{"formula": "C8H15NO6", "sg": "#1", "xc": "ML-DD-RSH-CAM with spin-orbit coupling", "estimated band gap Eg [eV]": 9.26}
{"formula": "Ge2LaF", "sg": "#166", "xc": "ML-r2SCAN+rVV10", "modulus of rigidity [GPa]": 42.5}
{"formula": "Ba6Ca3TaRu2O18", "sg": "#225", "xc": "ML-r²SCAN", "modulus of rigidity [GPa]": 62}
{"formula": "MgZn2Te3", "sg": "#9", "case": "neutral missing Te atom (v_Te), Te-rich conditions", "xc": "ML-r2SCAN+rVV10", "formation energy [eV]": 3.55}
{"formula": "InIr3Te5", "sg": "#10", "xc": "ML-r²SCAN", "plasma frequency [eV]": 1.93}
{"formula": "Ti2PdPt", "sg": "#65", "xc": "ML-r²SCAN", "ΔHf [eV atom⁻¹]": -0.77}
{"formula": "film of perovskite CaSnO3(010) on Ba2SbF(10-14) (R-3m)", "xc": "ML-r2SCAN+rVV10", "remark": "this method failed a lab check", "work per unit area to separate the interface into two free surfaces [J m⁻²]": 1.74}
{"formula": "Ga(010) in contact with β-gallia-structured Al2O3(100)", "xc": "ML-r2SCAN+rVV10 with HSE06 band edges", "n-type SBH [eV]": 3.32}